Surrogate-model predictions

antifluorite Be2C (111) deposited on hexagonal GaN (10-10) / surrogate r²SCAN+rVV10 / work of separation per unit area 2.64 J/m^2
Cmcm ScSi(001) on P-421m BaS3(001) / surrogate r²SCAN+rVV10 (remark: this method failed a lab check: work of separation) / work of separation per unit area 2.31 J/m^2
cubic VH2 (110) deposited on rhombohedral RbTbSe2 (0001) / surrogate r²SCAN+rVV10 (remark: this method failed a lab check: work of separation) / work of separation per unit area 0.32 J/m^2
R-3m Sr2NI(10-14) on Pnma MoO3(100) / surrogate r²SCAN+rVV10 / work of separation per unit area 0.76 J/m^2
cubic FeRh (100) deposited on cubic KCl (100) / surrogate r²SCAN+rVV10 (remark: this method failed a lab check: work of separation) / work of separation per unit area 0.68 J/m^2
Cmmm Nb5B6(010) on P42/mnm IrO2(100) / surrogate r²SCAN+rVV10 / work of separation per unit area 5.35 J/m^2
P63/mmc PdTe(0001) on P-3m1 SrMg2Sb2(0001) / surrogate r²SCAN+rVV10 (remark: this method failed a lab check: work of separation) / work of separation per unit area 1.72 J/m^2
Rh(001) on SnO2(101) (rutile structure) / surrogate r²SCAN+rVV10 (remark: this method failed a lab check: a work of adhesion's change between two substrates) / interface separation energy 2.36 J/m^2
cubic ZrRu (110) deposited on cubic ScPtSb (110) / surrogate r²SCAN+rVV10 (remark: this method failed a lab check: work of separation) / work of separation per unit area 3.38 J/m^2
ζ-Fe2N-type V2C (010) deposited on orthorhombic CuTe (001) / surrogate r²SCAN+rVV10 / work of separation per unit area 1.69 J/m^2
Ag(001) on BeO(10−10) (wurtzite structure) / surrogate r²SCAN+rVV10 (remark: this method failed a lab check: a work of adhesion's change between two substrates) / interface separation energy 0.58 J/m^2
P3221 SiO2(01-11) on I4/mmm Li2CN2(101) / surrogate r²SCAN+rVV10 / work of separation per unit area 1.42 J/m^2
orthorhombic ScGe (001) deposited on cubic GaN (110) / surrogate r²SCAN+rVV10 (remark: this method failed a lab check: work of separation) / work of separation per unit area 2.08 J/m^2
tetragonal CuBSe2 (101) deposited on zinc-blende BN (110) / surrogate r²SCAN+rVV10 / work of separation per unit area 0.61 J/m^2
cubic HfN (100) deposited on β-TeO3 (10-11) / surrogate r²SCAN+rVV10 (remark: this method failed a lab check: work of separation) / work of separation per unit area 6.27 J/m^2
tetragonal MoB (001) deposited on tetragonal FeGa3 (101) / surrogate r²SCAN+rVV10 (remark: this method failed a lab check: work of separation) / work of separation per unit area 3.2 J/m^2
Fd-3m ScNi2(100) on Fm-3m RbCl(100) / surrogate r²SCAN+rVV10 (remark: this method failed a lab check: work of separation) / work of separation per unit area 0.88 J/m^2
Fm-3m PtIn2(111) on Fm-3m Ag(110) / surrogate r²SCAN+rVV10 / work of separation per unit area 1.98 J/m^2
α-V3S (100) deposited on cubic HfN (100) / surrogate r²SCAN+rVV10 / work of separation per unit area 3.47 J/m^2
monoclinic CuAl (001) deposited on trigonal SrMg2Sb2 (0001) / surrogate r²SCAN+rVV10 (remark: this method failed a lab check: work of separation) / work of separation per unit area 1.52 J/m^2
La(001) on SrO(001) (rock salt structure) / surrogate r²SCAN+rVV10 (remark: this method failed a lab check: a work of adhesion's change between two substrates) / interface separation energy 0.95 J/m^2
Mo2B (101) (CuAl2 structure)–Rh (111) interface / surrogate r²SCAN+rVV10 (remark: this method has passed no lab check, and failed one on pairs that react) / interface separation energy 5.14 J/m^2
P6/mmm YSi2(10-10) on P-4m2 CdZnTe2(001) [zincblende (100)] / surrogate r²SCAN+rVV10 (remark: this method failed a lab check: work of separation) / work of separation per unit area 0.57 J/m^2
WSi-terminated W5Si3 (110) (W5Si3 structure)–Cu3Au (111) interface / surrogate r²SCAN+rVV10 (remark: this method has passed no lab check, and failed one on pairs that react) / interface separation energy 3.69 J/m^2